Estimated by a model fitted to DFT

Q: What does ML-estimated hybrid DFT (HSE06) give for C_i-Fe_C in 4H-SiC (remark: shallow levels aren't counted)?
A: The double donor level (2+/1+) above Ev is 0.92 eV.